ML estimates for materials that may not exist (not calculations).

When P4H8BaF4MoN2O4 [P3221, no. 154] is calculated with ML-r2SCAN+rVV10, the Young's modulus is 30.3 GPa.